Approximate values from a learned model (not calculations):

With ML-r2SCAN+U+rVV10, we obtain for Mn13(Y6O12)2(OH)14 (P-1) a maximum magnetic moment on an individual atom of 4.1 μ_B.
With ML-DFT-r2SCAN, we obtain for Ac<sub>4</sub>In<sub>2</sub>Sb<sub>2</sub>IrO<sub>6</sub> (R-3m) a maximum magnetic moment on an individual atom of 0.189 μ_B.
With ML-DFT-r2SCAN, we obtain for YNi<sub>2</sub>B<sub>2</sub> (Cmmm) a maximum magnetic moment on an individual atom of 0.166 μ_B.
With ML-r2SCAN+U+rVV10, we obtain for BiCrSiO5 (Pnnm, orthorhombic) a maximum magnetic moment on an individual atom of 2.41 μ_B.
Calculations on Mn<sub>2</sub>Co<sub>4</sub>PdAu<sub>8</sub> (P4/mmm) with ML-DFT-r2SCAN yield a maximum magnetic moment on an individual atom of 4.1 μ_B.
With ML-r2SCAN+U, we obtain for Ca<sub>2</sub>NaNi<sub>2</sub>V<sub>3</sub>O<sub>12</sub> (P2<sub>1</sub>/c) a maximum magnetic moment on an individual atom of 1.71 μ_B.
Calculations on Fe5Zn (P4/mmm) with ML-DFT-r2SCAN yield a maximum magnetic moment on an individual atom of 2.88 μ_B.
With ML-DFT-r2SCAN, we obtain for CrRu<sub>2</sub> (Cmcm) a maximum magnetic moment on an individual atom of 2.35 μ_B.
Calculations on Cs2FeCu3F11 (Cm) with ML-r2SCAN+U yield a maximum magnetic moment on an individual atom of 4.1 μ_B.
Calculations on K<sub>4</sub>Cu<sub>2</sub>Te<sub>2</sub>S (C2/c) with ML-DFT-r2SCAN yield a maximum magnetic moment on an individual atom of 0.266 μ_B.
With ML-DFT-r2SCAN, we obtain for EuGd<sub>2</sub>S<sub>4</sub> (I-42d) a maximum magnetic moment on an individual atom of 7.1 μ_B.
With ML-DFT-r2SCAN, we obtain for MnGa<sub>3</sub>Ge (R-3m) a maximum magnetic moment on an individual atom of 2.96 μ_B.
With ML-r2SCAN+U, we obtain for RaCa3GaCu2O8 (Pbca) a maximum magnetic moment on an individual atom of 0.56 μ_B.
With ML-r2SCAN+U, we obtain for KLuMnWO6 (P21) a maximum magnetic moment on an individual atom of 4.2 μ_B.
With ML-r2SCAN+U, we obtain for ZnMnRu<sub>2</sub>O<sub>6</sub> (R-3) a maximum magnetic moment on an individual atom of 4.0 μ_B.
With ML-revTPSS, we obtain for WCuPt<sub>2</sub> (I4/mmm) a maximum magnetic moment on an individual atom of 0.261 μ_B.
With ML-DFT-r2SCAN, we obtain for MgFe<sub>3</sub>Cu<sub>2</sub>B<sub>3</sub>Pd<sub>6</sub>Pt<sub>12</sub> (Cmcm) a maximum magnetic moment on an individual atom of 3.44 μ_B.
Calculations on NiSbF (P2/c) with ML-DFT-r2SCAN yield a maximum magnetic moment on an individual atom of 0.65 μ_B.
With ML-DFT-r2SCAN, we obtain for Sc3Ti4Cu9 (Fmmm) a maximum magnetic moment on an individual atom of 0.69 μ_B.
Calculations on CaFeO<sub>4</sub> (I4<sub>1</sub>/a) with ML-r2SCAN+U yield a maximum magnetic moment on an individual atom of 1.68 μ_B.
Calculations on Cu<sub>2</sub>MoP<sub>2</sub>PbO<sub>11</sub> (P2<sub>1</sub>/c) with ML-r2SCAN+U yield a maximum magnetic moment on an individual atom of 0.73 μ_B.
With ML-DFT-r2SCAN, we obtain for Pa<sub>2</sub>Fe<sub>3</sub>Ir (P6<sub>3</sub>/mmc) a maximum magnetic moment on an individual atom of 2.55 μ_B.
Calculations on Mo<sub>2</sub>Os<sub>2</sub>N (P4/mbm) with ML-DFT-r2SCAN yield a maximum magnetic moment on an individual atom of 0.294 μ_B.
With ML-DFT-r2SCAN, we obtain for Ti<sub>2</sub>RuO (Cmcm) a maximum magnetic moment on an individual atom of 0.250 μ_B.
Calculations on NaV3Te6 (Cmc21) with ML-DFT-r2SCAN yield a maximum magnetic moment on an individual atom of 1.90 μ_B.
With ML-PBE0, we obtain for Tl<sub>2</sub>VF<sub>6</sub> (P2<sub>1</sub>/c) a maximum magnetic moment on an individual atom of 0.81 μ_B.
Calculations on Sr3La2Co4AlO15 (R3m) with ML-DFT-r2SCAN yield a maximum magnetic moment on an individual atom of 1.69 μ_B.
Calculations on K<sub>6</sub>GdAmB<sub>4</sub>O<sub>12</sub> (R3) with ML-DFT-r2SCAN yield a maximum magnetic moment on an individual atom of 6.7 μ_B.
With ML-DFT-r2SCAN, we obtain for Sc<sub>12</sub>CoNi<sub>6</sub> (Im-3) a maximum magnetic moment on an individual atom of 0.91 μ_B.
Calculations on Li3Co3GaGe2 (P-62m) with ML-DFT-r2SCAN yield a maximum magnetic moment on an individual atom of 1.46 μ_B.
With ML-DFT-r2SCAN, we obtain for La4ScGaNi4AgTe5 (R3m) a maximum magnetic moment on an individual atom of 0.224 μ_B.
With ML-DFT-r2SCAN, we obtain for Hf<sub>4</sub>NiSb<sub>2</sub> (I4/mcm) a maximum magnetic moment on an individual atom of 0.188 μ_B.